Machine-learning estimates, not calculations

1. h-BN in P63/mmc, F on N's site next to Fe on B's site: estimated HSE06 binding energy for all-neutral constituents 3.22 eV
2. cassiterite (SnO2), complex of one P atom in place of a host O atom and an extra Be atom between lattice sites at nearest-neighbour separation: ML-predicted HSE06 Fermi-level-dependent binding energy at the valence band's top -2.69 eV
3. zinc-blende InP in F-43m, first-neighbour pair formed by Na at a site normally held by In and the C-on-P substitution: surrogate HSE06 reaction energy gain for C_P(-1) + Na_In(0) + 2 h⁺ → C_P–Na_In(+1) 0.85 eV
4. bixbyite Y2O3, As at a site normally held by O and substitutional Cl on the O site on neighbouring sites: surrogate HSE06 complex binding energy for total charge +6 -0.62 eV
5. β-Ga2O3 in C2/m, nearest-neighbour pair of the Ni_i defect and S substituting for O: ML-predicted HSE06 binding energy of the neutral pair 0.22 eV
6. ZrO2 in P21/c, Fe migration by the interstitial mechanism, monoclinic, charge +2: ML-predicted r2SCAN long-range migration barrier 3.29 eV
7. polar orthorhombic HfO2, single Ag atom replacing Hf with Ta on the Hf sublattice as its nearest neighbour: surrogate HSE06 binding energy of the pair in charge state -4 -0.22 eV
8. wurtzite AlN in P63mc, first-neighbour pair formed by As at a site normally held by N and a single Ga atom replacing Al: ML-estimated HSE06 (remark: shallow levels aren't counted) ε(+1/0) − E_V 1.3 eV
9. zincite (ZnO), complex of nickel at a zinc site and oxygen replacing a zinc atom: ML-predicted HSE06 (remark: shallow levels aren't counted) transition level for +1/0 relative to the VBM 1.21 eV
10. InGaZnO4 in P2/m, B on Zn's site next to a vacancy of Ga, an ordered alloy: ML-predicted HSE06 binding energy of the -1 complex 1.27 eV
11. AlAs, Ga(i) in charge state 0, zinc-blende: ML-predicted HSE06 diffusion barrier 1.32 eV
12. WS2 in P63/mmc, interstitially diffusing La carrying total charge +3, bulk 2H: ML-HSE06 migration barrier 1.49 eV
13. zinc-blende SiGe in F-43m, nearest-neighbour pair of substitutional Pt on the Si site and interstitial Ge, an ordered alloy: ML-predicted HSE06 (remark: shallow levels aren't counted) 0/-1 level, VBM-referenced 0.88 eV
14. 4H-SiC, Ga replacing a Si atom beside substitutional Be on the C sublattice: surrogate HSE06 binding energy of the -2 complex -0.24 eV
15. Si, vacancy-assisted Ba on Si sites (with V_Si) carrying total charge +2, diamond-cubic: ML-predicted r2SCAN rate-limiting migration barrier 2.45 eV
16. tetragonal SrTiO3, complex of a C_O substitution and a rhenium atom occupying a titanium site: estimated HSE06 energy lowering upon pairing, C_O(+4) + Re_Ti(+3) → C_O–Re_Ti(+7) -0.22 eV
17. CaF2 in Fm-3m, C_Ca substitution next to interstitial Cu: estimated HSE06 (remark: shallow levels aren't counted) thermodynamic +4/+3 level above the valence band 2.51 eV
18. zinc-blende ZnS, Be on Zn's site next to Br on S's site: ML-estimated HSE06 (remark: shallow levels aren't counted) thermodynamic +1/-1 level above the valence band 3.05 eV
19. 2H-MoS2 in P63/mmc, single Re atom replacing Mo in the first coordination shell of an interstitial Mo atom: ML-predicted HSE06 binding energy (attraction positive) for Re_Mo(0) + Mo_i(+1) → Re_Mo–Mo_i(+1) 0.77 eV
20. θ-Al2O3, Ni_Al-S_O pair: ML-predicted HSE06 (remark: shallow levels aren't counted) ε(-1/-2) above the valence band maximum 5.86 eV
21. HfSiO4 in I41/amd, Zr_Si substitutional defect paired with one Na atom in place of a host Hf atom at nearest-neighbour distance: estimated HSE06 (remark: shallow levels aren't counted) CBM-referenced depth of ε(0/-1) 6.37 eV
22. wurtzite GaN, nearest-neighbour configuration of W substituting for Ga and one Sn atom in place of a host Ga atom: surrogate HSE06 (remark: shallow levels aren't counted) thermodynamic charge transition level (+2/+1) from the valence band 2.52 eV
23. cubic In2O3, one As atom in place of a host O atom adjacent to an interstitial In atom: ML-predicted HSE06 energy gain upon As_O(+3) + In_i(+3) → As_O–In_i(+6) -2.04 eV
24. wurtzite BeO, Fe interstitial beside F substituting for O: estimated HSE06 binding energy for F_O(0) + Fe_i(0) → F_O–Fe_i(0) 1.81 eV